Task: estimate the ML-r2SCAN+rVV10 with HSE06 band edges result for a Ti-for-Nb substitution in Cu6NbVTe8 in P-42m, #111 (remark: further charges may be stable).
Answer: (0/-) charge transition level above the VBM 0.06 eV

Task: estimate the ML-r2SCAN with HSE06 band edges result for Nb on W's site in Lu2WO6 in P212121 (remark: further charges may be stable).
Answer: (0/-) charge transition level above the VBM 1.23 eV